Neural-network predictions for real and hypothetical materials

[ML-HSE06 + SOC] In0.25Ga0.75As/In0.5Al0.5As0.6875Sb0.3125 on GaAs(001) (remark: this method failed a lab check): electron barrier from the first layer into the second = 0.3 eV
[ML-r2SCAN with hybrid band edges] amorphous Pb0.7Ga0.3O1.85/Ge heterojunction (remark: a learned potential made the glass; this method failed a lab check): electron barrier = 0.8 eV
[ML-r2SCAN+rVV10] ZnBiO2Cl (P21/m), (100) surface: ionization potential = 7.2 eV
[ML-r2SCAN+rVV10] film of Li(100) on MgBr2(0001), coincidence cell 2 (remark: this method failed a lab check): work of separation = 0.1 J/m²